The numbers that follow are not calculations or measurements: all are machine-learned estimates of what the specified method would give. Some random noise has been added.

The value we adopt for the ML-predicted HSE06 pair binding energy of Si at a site normally held by O next to S at an interstitial site in ZrO2 (P21/c) (remark: all defects neutral) is about 3.35 eV.
Our ML-predicted HSE06 estimate of the pair binding energy for the Mg_Zn substitutional defect in the first coordination shell of an extra Zr atom between lattice sites in ZnSe (F-43m) (remark: all defects neutral) is about 0.6 eV.
Q: What is the ML-predicted HSE06 binding energy for a single Si atom replacing As as a nearest neighbour of interstitial Ag in BAs (remark: all defects neutral)? A: about 1.75 eV.
Density functional theory with ML-predicted HSE06 puts the binding energy (energy released when two neutral defects form a neutral pair) for H at a site normally held by O immediately neighbouring interstitial Li in SnO2 at about 1.2 eV.
When the nearest-neighbour pair of the O_i defect and interstitial C in SiO2 (P3221) is treated with ML-predicted HSE06, the neutral-state binding energy is 3.7 eV.
At the ML-predicted HSE06 level, the pairing energy (isolated neutral defects minus neutral pair, positive if bound) for a vacancy on the Ce sublattice paired with a single Nb interstitial at nearest-neighbour distance in fluorite CeO2 is 8.08 eV.
The ML-predicted HSE06 number for the defect-pair binding energy of the vanadium interstitial with one P atom in place of a host Ga atom as its nearest neighbour in In0.5Ga0.5As, with In and Ga in alternate (001) planes (the real alloy is mostly random) (remark: all defects neutral) is 2.3 eV.
Based on ML-predicted HSE06, the binding energy (drop in energy from two distant neutral defects to one neutral pair) for a pair of adjacent defects in monolayer MoTe2 comprising an extra Ru atom on the monolayer and one B atom in place of a host Te atom is estimated at 0.7 eV.
As for an extra Na atom between lattice sites and a vacancy on the In sublattice on neighbouring sites in zinc-blende InP (remark: all defects neutral), the binding energy with ML-predicted HSE06 comes out at 2.6 eV.
The value we adopt for the ML-predicted HSE06 neutral binding energy (referenced to the two isolated neutral defects, positive if pairing is favoured) of one Mn atom in place of a host Al atom and Mg at a site normally held by La on neighbouring sites in rhombohedral LaAlO3 is 0.6 eV.
The defect-pair binding energy obtained with ML-predicted HSE06 for Zn at a site normally held by W adjacent to one Al atom in place of a host W atom in WS2 (P63/mmc) (remark: all defects neutral) is 0.4 eV.
If ML-predicted HSE06 is used for BeO with S at an interstitial site sitting right next to an extra Ta atom between lattice sites (remark: all defects neutral), the resulting defect-defect binding energy is 5.10 eV.
When the Si-on-O substitution next to one C atom in place of a host Hf atom in polar orthorhombic HfO2 is treated with ML-predicted HSE06, the pairing energy (isolated neutral defects minus neutral pair, positive if bound) is 3.4 eV.
